Formula  Symmetry  System  Functional  Remark  Result
Li$_{2}$MgSi  P$\bar{4}$3m  P$_{Si}$ center  ML-r²SCAN with HSE06 band edges  further charges may be stable  (+1/0) CTL above the VBM 0.47 eV
monolayer ZrSe$_{2}$ on a Sb(01$\bar{1}$2) electrode  -  -  ML-r²SCAN+rVV10  -  unrelaxed separation energy per unit area 0.36 J/m^2